A fitted model's guesses for possibly hypothetical materials.

Compound	Symmetry	Case	Theory	Result
AsRbS2Y2	No. 190	-	ML-r2SCAN+rVV10	lattice contribution to the thermal conductivity at 300 K (directional average, single isotope per element, r2SCAN + BTE) 4.3 W/mK
Dy3CoGaS7 (dysprosium cobalt gallium sulfide)	No. 173	temperature: 300	ML-r2SCAN+rVV10	lattice contribution to the thermal conductivity at 300 K (directional average, single isotope per element, r2SCAN + BTE) 1.34 W/mK
AuBaGa3S12Sc4	No. 11	absolute temperature 300 K	ML-r²SCAN	phonon thermal conductivity of the isotopically pure crystal 0.94 W/mK
SrPdPtO6 (strontium palladium platinum oxide)	No. 8	absolute temperature 300 K	ML-r²SCAN	phonon thermal conductivity of the isotopically pure crystal 7.7 W/mK
BiMg2VO6	Cmcm	-	ML-r²SCAN	lattice contribution to the thermal conductivity at 300 K (directional average, single isotope per element, r2SCAN + BTE) 3.4 W/mK
Al2OSe2	R-3m	at 300 K	ML-r²SCAN	phonon thermal conductivity of the isotopically pure crystal 14.4 W/mK
AgCaLiS2Se2Sn	No. 5	temperature: 300	ML-r²SCAN	lattice contribution to the thermal conductivity at 300 K (directional average, single isotope per element, r2SCAN + BTE) 0.74 W/mK
RbLuCd6S8 (rubidium lutetium cadmium sulfide)	No. 166	temperature: 300	ML-r²SCAN	lattice contribution to the thermal conductivity at 300 K (directional average, single isotope per element, r2SCAN + BTE) 2.60 W/mK